crystal & space group & functional & surface energy [J/m²] \\
\hline
orthorhombic Sr2Ir3Al9(150) surface & #63 & ML-r2SCAN & 1.34 \\